ML-r2SCAN meta-GGA gives Li$_{2}$HfPt$_{2}$Al (Cmcm, #63) an electron-phonon resistivity at 300 K of 26.6 μΩ·cm.
ML-r2SCAN meta-GGA predicts that Na$_{2}$Pr$_{2}$ScAlAg$_{4}$ (Immm, #71) has an electron-phonon resistivity at 300 K of 69 μΩ·cm.
ML-r2SCAN meta-GGA gives Li$_{3}$Co$_{7}$P$_{4}$ (C2/m, #12) an electron-phonon resistivity at 300 K of 62 μΩ·cm.
ML-r2SCAN meta-GGA predicts that Ca$_{3}$RhN$_{3}$ (P6$_{3}$/m, #176) has an electron-phonon resistivity at 300 K of 136 μΩ·cm.